ML estimates for materials that may not exist (not calculations):

CsAgTcF$_6$ (P$\bar{3}$1c, #163), at T = 300 K | ML-r²SCAN | 50% quantile of the κ$_L$-weighted phonon frequency distribution 30.2 1/cm
Lu$_4$Mn$_3$Te$_2$CO$_{21}$ (Amm2, #38), at T = 300 K | ML-r2SCAN+U | 50% quantile of the κ$_L$-weighted phonon frequency distribution 59.0 1/cm
Ba$_3$In$_2$P$_4$ (Pnnm, #58), at T = 300 K | ML-r2SCAN+rVV10 | 50% quantile of the κ$_L$-weighted phonon frequency distribution 37.2 1/cm
Tl$_2$Be$_2$CrGe$_2$O$_{10}$ (P2$_1$/c, #14), at T = 300 K | ML-r2SCAN+U | 50% quantile of the κ$_L$-weighted phonon frequency distribution 81.6 1/cm